# Approximate values from a learned model for possibly hypothetical materials (not first-principles results)

With ML-r²SCAN, we obtain for the Mg4Sb2O9(0001) surface (P-3c1) (from the bulk band edges) an ionization energy of 5.9 eV. With ML-HSE06, we obtain for the Zn2Sr4Na2Si3O13(100) surface (I41md) (from the bulk band edges) an ionization energy of 6.6 eV. Calculations on the ordered Sr0.5Ca0.5O2(001) surface (P4/mmm) (from the bulk band edges) with ML-r2SCAN+rVV10 yield an ionization energy of 5.1 eV. With ML-HSE06, we obtain for the HgTlPS3(110) surface (Cmce) (from the bulk band edges) an ionization energy of 5.9 eV. With ML-HSE06, we obtain for the Si4CN4(010) surface (Pna21) (from the bulk band edges) an ionization energy of 7.0 eV. Calculations on the C8H8I2NO2Rh(100) surface (P-1) (from the bulk band edges) with ML-HSE06 yield an ionization energy of 5.9 eV. With ML-r²SCAN, we obtain for the BaO10(100) surface (P4/mcc) (from the bulk band edges) an ionization energy of 5.8 eV. Calculations on the ScZnKS3(010) surface (Cmcm) (from the bulk band edges) with ML-r²SCAN yield an ionization energy of 3.3 eV. With ML-HSE06, we obtain for the GaAgSeS(010) surface (Cc) (from the bulk band edges) an ionization energy of 6.2 eV. Calculations on the Li2Ge2O5(10-11) surface (R-3) (from the bulk band edges) with ML-r²SCAN yield an ionization energy of 7.5 eV. With ML-HSE06, we obtain for the GaAg2YS4(010) surface (P1) (from the bulk band edges) an ionization energy of 6.2 eV. Calculations on the V2Ca2O7(011) surface (C2/c) (from the bulk band edges) with ML-HSE06 yield an ionization energy of 8.5 eV.